Approximate values from a learned model (not simulated directly):

Calculations on migration of the Y interstitial in tetragonal yttrium bismuth nitride (Y4Bi2N) [I4/mmm] (path: the easiest) with ML-r2SCAN+rVV10 on a learned potential's paths yield an Em of 0.80 eV.
Calculations on substitutional Cl on the S site (Cl_S) in hexagonal ZnS (zinc sulfide) [P63mc] (in the growth that favours it most) with ML-r2SCAN with HSE06 band edges (remark: further charges may be stable) yield a formation energy ΔEf with the Fermi level at the center of the bandgap of 0.22 eV.
Calculations on a S vacancy (V_S) in monoclinic Au12 Ni3 S12 Si1 [C2/m] (in the growth that favours it most) with ML-r2SCAN with HSE06 band edges (remark: further charges may be stable) yield a formation energy ΔEf with the Fermi level at the center of the bandgap of 1.35 eV.
With ML-r2SCAN+rVV10 with HSE06 band edges, we obtain for BeO(11-20) covered by BaSrTi2O6(100) [perovskite (110)] a VBO (film relative to the substrate) of 0.29 eV.
With ML-HSE06, we obtain for monoclinic H16 O4 S2 Si13 [P21] an estimated band gap of 3.77 eV.
Calculations on the (0001) surface of rhombohedral radium rhodium fluoride (RaRhF6) [R-3] (from the bulk band edges) with ML-r2SCAN yield an ionisation energy of 7.52 eV.
With ML-r2SCAN, we obtain for a largely disordered Tl3Mg gate electrode on ZrO2 (remark: a learned potential made the glass) a rigid work of separation of 1.04 J/m².
With ML-r2SCAN, we obtain for trigonal C6 P7 Tl2 [P-3m1] a ΔEf of 0.09 eV per atom.
Calculations on non-crystalline La0.47Si0.41Mg0.12O0.928N0.478 with an ML model of a learned potential yield a density ρ of 4.85 g/cm^3.
With ML-r2SCAN, we obtain for ZrPt3/AlN(0001) an interfacial energy per unit area (γ_int) of 1.95 J/m².
Calculations on a dilute solid solution of germanium in hexagonal C (carbon) [P63/mmc] with ML-r2SCAN+rVV10 yield an enthalpy of dissolution of the solute from its elemental form of 6.00 eV.
Calculations on non-crystalline (Al2O3)0.319(SiO2)0.551(La2O3)0.13 with ML-r2SCAN (remark: a learned potential made the glass) yield an estimated Eg including tail states of 4.30 eV.
Calculations on a film of CuZn(110) on KTaO3(110) with ML-r2SCAN+rVV10 with HSE06 band edges yield a Schottky barrier height for electrons of -0.34 eV.
Calculations on the Al0.6875Ga0.3125As0.5P0.5/AlP0.0625As0.9375 heterojunction grown on GaAs(001) with ML-HSE06 + spin-orbit coupling (remark: this method failed a lab check) yield a CBO (second layer relative to the first layer) of 0.05 eV.
Calculations on Tm2O2S(0001) covered by TlCl(100) with ML-r2SCAN+rVV10 with HSE06 band edges (remark: 4f levels left out) yield a VBO (film relative to the substrate) of 0.35 eV.
With ML-r2SCAN, we obtain for a neutral Se vacancy (V_Se) in tetragonal Al2 Ba4 Se5 Te2 [P4/mbm] (Se-rich) a defect formation energy of 3.64 eV.
With ML-r2SCAN with HSE06 band edges, we obtain for substitutional Cl on the Te site (Cl_Te) in monoclinic calcium beryllium telluride (CaBe2Te3) [Cm] (in the growth that favours it most) (remark: further charges may be stable) a formation energy ΔEf with the Fermi level at the center of the bandgap of 1.10 eV.
Calculations on YAg/AlAs(110) with ML-r2SCAN with HSE06 band edges (remark: this method failed a lab check) yield a Schottky barrier height for electrons of 0.55 eV.
With ML-r2SCAN+rVV10, we obtain for amorphous Zr65Mo20La15 oxide (remark: a learned potential made the glass) a formation energy per atom (E_form) of -3.37 eV per atom.
Calculations on the (100) surface of cubic barium zirconium niobium oxide (BaZr3NbO6) [Pm-3m] with ML-RPBE yield an E_ads(H) from RPBE of -0.59 eV.
Calculations on non-crystalline (SiO2)0.75(Sc2O3)0.149(La2O3)0.042(TiO2)0.06 with ML-r2SCAN (remark: a learned potential made the glass) yield a formation energy per atom (ΔEf) of -3.16 eV per atom.
Calculations on monoclinic nickel palladium rhodium oxide (Ni4PdRh3O16) [C2/c] with ML-r2SCAN yield an elastic shear modulus of 91 GPa.
With ML-r2SCAN, we obtain for non-crystalline (SiO2)0.788(Al2O3)0.109(Ta2O5)0.103 (remark: a learned potential made the glass) a formation energy per atom (ΔEf) of -2.93 eV per atom.
With ML-r2SCAN on a learned potential's paths, we obtain for Mn migration by the interstitial mechanism in YMnCo [Imma] (path: the easiest) an Em of 0.39 eV.